Values estimated by a neural network for materials that may not exist (not first-principles results)

| Formula | Symmetry | Case | Method | Remark | Result |
|---|---|---|---|---|---|
| Sc2Si2O7 | Fd-3m | N_i | an ML model of the study of a defect (r²SCAN, against HSE06's band edges) | further charges may be stable | E_f(defect) at EF = (EV + EC)/2 for the most favorable chemical potentials 6.67 eV |
| Sr5Ta4O15 | P-3c1 | V_Ta⁰, Ta-rich limit | ML-r2SCAN | - | defect formation enthalpy ΔHf 14.23 eV |
| non-crystalline Sn0.63Si0.22Al0.15O1.93 | - | - | ML-r²SCAN+rVV10 | a learned potential made the glass | mass density 5.20 g cm⁻³ |
| As3Se8(10-14) surface | R-3 | - | ML-RPBE | - | RPBE Ead(OH) 0.74 eV |
| Na4SnO3 | Cc | - | ML-HSE06 | - | estimated Eg 2.72 eV |
| Mg2In4SeS7 | P-1 | temperature: 300 | ML-r²SCAN+rVV10 | - | average lattice thermal conductivity κL at 300 K without isotope scattering (Boltzmann transport equation, r2SCAN) 2.75 W m⁻¹ K⁻¹ |
| Hf4Cr5B2Ru8 | Cmmm | - | ML-PBEsol | - | shear modulus G 121 GPa |
| Ag6ZnF8 | R-3 | - | ML-r2SCAN | without LO-TO splitting | highest Γ-point phonon frequency 398 cm-1 |
| Mg9Ta3N7(001) surface | Pnma | - | ML-r2SCAN | - | surface formation energy 1.00 J/m2 |
| Mg2ZnCdSb8 | P2/c | - | ML-HSE06 | - | estimated Eg 0.82 eV |
| alpha-LaB3O6 | - | Cl_O, under the most favorable growth conditions for the defect | ML-r²SCAN with HSE06 band edges | further charges may be stable | ΔHf (EF = E_VBM + Eg/2) 2.19 eV |
| BaFe3Si3 | P63 | - | ML-vdW-DF3-opt2 | - | E_f -0.32 eV/atom |